Surrogate-model predictions

Formula; Theory; Remark; Work of separation [J/m²]
Nb (100) on top of ferroelectric orthorhombic ZrO2 (100); estimated r2SCAN+rVV10; this method failed a lab check: work of separation; 2.37
Na2Se (111) on top of hexagonal CdSe (10-10); estimated r2SCAN+rVV10; -; 0.41